Machine-learning estimates, not calculations

Compound	Functional	Remark	Result
TiAl(110)/WB(112)	surrogate r2SCAN+rVV10	-	work per unit area to separate the interface into two free surfaces 4.1 J/m^2
V2AlC(0001)/Li2ZrF6(10-11)	surrogate r2SCAN+rVV10	this method failed a lab check: work of separation	work per unit area to separate the interface into two free surfaces 0.5 J/m^2
Ir(110)/CrB4(100)	surrogate r2SCAN+rVV10	-	work per unit area to separate the interface into two free surfaces 5.2 J/m^2
CoGa(111)/HfSiS(001)	surrogate r2SCAN+rVV10	-	work per unit area to separate the interface into two free surfaces 1.8 J/m^2
TaS2(0001)/RuB2(001)	surrogate r2SCAN+rVV10	-	work per unit area to separate the interface into two free surfaces 2 J/m^2
Pm-3m TbZn(110) on I-42d CaGeN2(110)	surrogate r2SCAN+rVV10	this method failed a lab check: work of separation	work per unit area to separate the interface into two free surfaces 2.2 J/m^2
BaNbO3(100)/CaHI(001)	surrogate r2SCAN+rVV10	this method failed a lab check: work of separation	work per unit area to separate the interface into two free surfaces 0.8 J/m^2
TiIr3(110)/Cu2HgGeS4(001)	surrogate r2SCAN+rVV10	this method failed a lab check: work of separation	work per unit area to separate the interface into two free surfaces 2.3 J/m^2
TaSe3(001)/Pt2Ge(10-10)	surrogate r2SCAN+rVV10	-	work per unit area to separate the interface into two free surfaces 1.2 J/m^2
Pnma Ca2Ge(001) on R-3m BaGeF6(01-12)	surrogate r2SCAN+rVV10	-	work per unit area to separate the interface into two free surfaces 1.3 J/m^2
LaRh2(100)/CaAg(010)	surrogate r2SCAN+rVV10	-	work per unit area to separate the interface into two free surfaces 2.1 J/m^2
VH2(110)/Zr3Te(110)	surrogate r2SCAN+rVV10	-	work per unit area to separate the interface into two free surfaces 3.8 J/m^2
I4/mmm TaNi2(112) on Fm-3m Al(100)	surrogate r2SCAN+rVV10	-	work per unit area to separate the interface into two free surfaces 4.1 J/m^2
Cmcm Nb2B3(010) on P63/mmc Ti3SiC2(0001)	surrogate r2SCAN+rVV10	-	work per unit area to separate the interface into two free surfaces 4.4 J/m^2
P63/mmc Hf(10-10) on Im-3m Ta(100)	surrogate r2SCAN+rVV10	-	work per unit area to separate the interface into two free surfaces 4.2 J/m^2
NiSb2(101)/NdCd(111)	surrogate r2SCAN+rVV10	-	work per unit area to separate the interface into two free surfaces 2.2 J/m^2
MoP(10-11)/Ta3B2(110)	surrogate r2SCAN+rVV10	-	work per unit area to separate the interface into two free surfaces 5.2 J/m^2
SiO2(100) [P4_12_12]/RbBr(110)	surrogate r2SCAN+rVV10	-	work per unit area to separate the interface into two free surfaces 1.6 J/m^2
Pm-3m NdHg(110) on Pnma LaCrO3(100)	surrogate r2SCAN+rVV10	this method failed a lab check: work of separation	work per unit area to separate the interface into two free surfaces 2.2 J/m^2
R-3m Ti8C5(0001) on Pm-3m LaPb3(111)	surrogate r2SCAN+rVV10	-	work per unit area to separate the interface into two free surfaces 2.8 J/m^2
ZnV2O6(001)/Sr3V2O8(0001)	surrogate r2SCAN+rVV10	-	work per unit area to separate the interface into two free surfaces 0.8 J/m^2
Au(001)/baddeleyite-structured HfO2(001) interface	surrogate r2SCAN+rVV10	this method failed a lab check: a work of adhesion's change between two substrates	reversible work per unit area to separate the interface into two free surfaces 0.8 J/m^2
C2/m Pt3Si(10-1) on Pm-3m KMgF3(110)	surrogate r2SCAN+rVV10	this method failed a lab check: work of separation	work per unit area to separate the interface into two free surfaces 0.7 J/m^2
NiAl(110)/NaF(110) interface	surrogate r2SCAN+rVV10	this method failed a lab check: a work of adhesion's change between two substrates	reversible work per unit area to separate the interface into two free surfaces 0.7 J/m^2